{"compound": "a-In0.7Hf0.3ON0.43/GaN stack", "method": "ML-r²SCAN with hybrid band edges", "remark": "a learned potential made the glass; this method failed a lab check", "electron barrier [eV]": -1.01}
{"compound": "monoclinic Ag2S4Se", "space_group": "P21/m", "method": "ML-hybrid DFT (HSE06)", "predicted band gap [eV]": 1.37}
{"compound": "amorphous Fe96Al4 oxynitride with 26% N", "method": "ML-r²SCAN+rVV10", "remark": "a learned potential made the glass", "density [g/cm³]": 5.19}
{"compound": "Y3RhPt", "space_group": "P21/c", "system": "Rh and Y on each other's sites, charge: 0", "method": "ML-DFT (r2SCAN)", "energy to exchange two nearby atoms [eV]": 3.43}
{"compound": "orthorhombic SnSe (tin selenide)", "space_group": "Pnma", "system": "Sn antisite on the Se site (Sn_Se)", "method": "ML-r²SCAN+rVV10 with HSE06 band edges", "remark": "further charges may be stable", "transition level above valence band (0/-1) [eV]": 0.56}
{"compound": "tetragonal Cu2InSe4Y", "space_group": "I-4", "system": "substitutional I on the Se site (I_Se)", "method": "ML-r²SCAN with HSE06 band edges", "remark": "further charges may be stable", "transition level above valence band (0/-1) [eV]": 1.57}
{"compound": "monoclinic BiGeKO4", "space_group": "P21/m", "method": "ML-DFT (r2SCAN)", "mean linear thermal expansion at 300 K [ppm/K]": 16.4}
{"compound": "fcc rhodium", "system": "isolated Ru impurity", "method": "ML-DFT (r2SCAN)", "heat of solution from its element [eV]": 0.11}
{"compound": "orthorhombic ScP3O9 (scandium metaphosphate)", "space_group": "C2221", "method": "ML-hybrid DFT (HSE06)", "predicted band gap [eV]": 7.04}
{"compound": "Sb(0001) contact to 1L-BiOI", "method": "ML-r²SCAN+rVV10 with HSE06 band edges", "remark": "this method failed a lab check", "electron barrier [eV]": -0.25}
{"compound": "amorphous 63.8HfO2·29.8TiO2·6.4Nb2O5", "method": "ML-r²SCAN+rVV10", "remark": "a learned potential made the glass", "formation energy [eV/atom]": -3.51}
{"compound": "a-In62H38 (2.074 g/cm3)", "method": "ML-r²SCAN+rVV10", "remark": "a learned potential made the glass", "Young's modulus [GPa]": 54}
{"compound": "amorphous 60.5ZnO·28.7WO3·8.2SnO2·2.6Ga2O3", "method": "ML-r²SCAN+rVV10", "remark": "a learned potential made the glass", "formation energy [eV/atom]": -1.90}
{"compound": "Ag2CdGeS4", "space_group": "Pmn21", "system": "Zr on Ag's site, in the growth that favours it most", "method": "ML-r²SCAN with HSE06 band edges", "remark": "further charges may be stable", "formation energy with Fermi level in mid gap [eV]": 2.42}
{"compound": "a-Si0.93B0.07O0.805N0.773", "method": "ML-r²SCAN with HSE06's shift", "remark": "a learned potential made the glass; this method failed a lab check", "predicted Tauc gap [eV]": 5.07}
{"compound": "hexagonal ErNb2OsRh3Y", "space_group": "P6/mmm", "method": "ML-DFT (r2SCAN)", "energy of formation [eV per atom]": -0.58}